Task: estimate the ML-HSE06 result for Be8Te4Se3O (P21).
Answer: optical dielectric constant 6.03

Q: What does ML-r²SCAN+rVV10 give for K5TlBr6 (C2/m)?
A: The predicted band gap is 4.55 eV.

Task: estimate the ML-r²SCAN result for Ag22Mg14Zn8S9 (P-4m2).
Answer: shear modulus 29.8 GPa

Q: What does ML-r²SCAN give for Cs3AsH6PbO9 (C2/m)?
A: The predicted band gap is 3.70 eV.

Task: estimate the ML-r²SCAN result for CaMgZnCuO4 (P4/nmm).
Answer: predicted band gap 0.14 eV

Q: What does ML-HSE06 give for a (10-10) slab of MgTiN2 (P63/mmc) (from the bulk band edges)?
A: The E_vac − E_VBM is 4.58 eV.

Q: What does ML-r²SCAN give for amorphous Ta0.85Ti0.15O1.289N0.757 (remark: a learned potential made the glass)?
A: The formation energy per atom (ΔEf) is -2.03 eV atom⁻¹.

Task: estimate the ML-r²SCAN+rVV10 result for 1L SnSe2 contacted by TiSe2.
Answer: work of adhesion W_adh for rigid separation 0.24 J m⁻²

Q: What does ML-r²SCAN give for Mo3Cd on amorphous ZrO2 (remark: a learned potential made the glass; this method failed a lab check)?
A: The Φm,eff is 3.95 eV.

Task: estimate the ML-r²SCAN+rVV10 result for amorphous 37.9Y2O3·62.1SiO2 (remark: a learned potential made the glass).
Answer: material density 4.09 g/cm3

Q: What does ML-r²SCAN+rVV10 give for a (001) slab of RbSrTaS4 (P21/m)?
A: The E_vac − E_VBM is 4.81 eV.

Q: What does ML-r²SCAN give for Cs6ZrF12 (R-3) (remark: without LO-TO splitting)?
A: The highest Γ-point phonon frequency is 535 1/cm.